These calculated values have been blurred a little, so none is exact

approximate HSE06 run on monoclinic HfO2, V_O defect with Sc substituting for Hf as its nearest neighbour finished: E_C − ε(+1/0) = 1.55 eV
approximate HSE06 run on β-Ga2O3, F at a site normally held by O and a single S atom replacing O on neighbouring sites finished: +3/+1 transition level relative to the CBM (downward) = 2.85 eV
approximate HSE06 run on wurtzite GaN, 1NN complex of one F atom in an interstitial position with substitutional C on the Ga site (remark: C_Ga–F_i(+2) can rearrange into a lower defect; C_Ga–F_i can rearrange into a lower defect) finished: CBM-referenced depth of ε(+2/+1) = 2.85 eV
approximate HSE06 run on rock-salt MgO, nearest-neighbor pair of Ti replacing a Mg atom and F substituting for O (remark: at or just beyond a band edge in HSE06) finished: energy of the 0/-1 transition below the conduction band bottom = -0.56 eV
approximate HSE06 run on bixbyite Y2O3, Hf on Y's site next to Zr on Y's site finished: CBM-referenced depth of ε(+2/+1) = 0.53 eV
approximate HSE06 run on 3C-SiC, V_Si defect next to the Al-on-Si substitution (remark: Al_Si–v_Si(-1) can rearrange into a lower defect; Al_Si–v_Si can rearrange into a lower defect) finished: -1/-2 level below the conduction band minimum = 0.5 eV
approximate HSE06 run on HfZrO4 (Pc), W in place of one Hf atom paired with a H_i interstitial, an ordered alloy finished: depth of the +1/0 level below the CBM = 2.42 eV
approximate HSE06 run on β-Si3N4, C on N's site next to Si on N's site (remark: the host may rearrange around C_N–Si_N(+2)) finished: transition level below conduction band (+2/0) = 4.91 eV
approximate HSE06 run on monoclinic ZrO2, single La atom replacing Zr and one Y atom in place of a host Zr atom on neighbouring sites finished: ε(0/-2) measured down from the conduction band edge = 4.38 eV
approximate HSE06 run on alpha-quartz SiO2, C at a Si site paired with a S_O substitution (remark: C_Si–S_O can rearrange into a lower defect) finished: transition level below conduction band (+1/0) = 5.84 eV
approximate HSE06 run on α-Al2O3, Ca on Al's site next to Hf on Al's site finished: transition level below conduction band (-1/-2) = 0.34 eV
approximate HSE06 run on 2H-WSe2 (P63/mmc), rhenium at a tungsten site (remark: the donor level of Re_W is probably too deep) finished: transition level below conduction band (0/-1) = -0.01 eV
approximate HSE06 run on cubic BN, Be on B's site next to a vacancy of N finished: CBM-referenced depth of ε(+2/+1) = 4.42 eV
approximate HSE06 run on zinc-blende ZnS, S vacancy finished: CBM-referenced depth of ε(0/-1) = 0.51 eV